compound; method; remark; barrier height Φ_Bn [eV]
PtSe2(0001) on NaHF2(01-12); ML-r2SCAN+rVV10 with HSE06 band edges; this method failed a lab check; 4.46